Estimates, from a fitted model

# ML-estimated second-order elastic constant C11 [GPa]
Co2HoO2C is 300
AgInS1.6Se0.4 is 73
Ti4Ge is 190
Al0.5Sc0.5N is 320
Zn1.944Mn0.486Fe0.47Ca0.12Al1.98Si3O12 is 300
La2Te2O7 is 110
LaNa3Br6 is 31
GeN2O6 is 46
PdH2 is 150
CaIF is 66
LiCuF3 is 90
TiSiO4 is 340
Co0.4Ni0.6 is 310
SrY2 is 42
K2SnF6 is 53
NiLiCl3 is 51